Surrogate-model predictions

Formula  Theory  Remark  Work of separation [J/m2]
Fm-3m Pt(100) on Cmcm FeAl6(001)  ML-r2SCAN+rVV10  -  5.67
film of cubic TaIr₃(100) on hexagonal LaZn₅(0001)  ML-r2SCAN+rVV10  -  4.63
film of face-centered cubic rhodium(100) on orthorhombic Pd₃S(111)  ML-r2SCAN+rVV10  -  3.63
Fm-3m Na2O(111) on I41/a SrZnF4(112)  ML-r2SCAN+rVV10  -  0.63
Pm-3m RuAl(100) on Fd-3m ScNi2(100)  ML-r2SCAN+rVV10  -  4.88
film of cubic scandium trialuminide (110) on cubic strontium chloride (111)  ML-r2SCAN+rVV10  this method failed a lab check: work of separation  0.4
film of cubic Mo₃Ge(100) on cubic RuGe(110)  ML-r2SCAN+rVV10  this method failed a lab check: work of separation  3.78
niobium(110)/C40-type tantalum disilicide (11−21) interface  ML-r2SCAN+rVV10  this method has passed no lab check, and failed one on pairs that react  4.17
film of cubic MgRh₂O₄(100) on cubic lead sulfide (100)  ML-r2SCAN+rVV10  -  1.63
film of cubic ScPt₃(110) on orthorhombic antimony trisulfide (100)  ML-r2SCAN+rVV10  this method failed a lab check: work of separation  1.8
P6/mmm ZrB2(0001) on P6/mmm LaZn5(0001)  ML-r2SCAN+rVV10  -  4.03
film of trigonal dititanium oxide (01-11) on triclinic magnesium pyrovanadate (001)  ML-r2SCAN+rVV10  this method failed a lab check: work of separation  2.42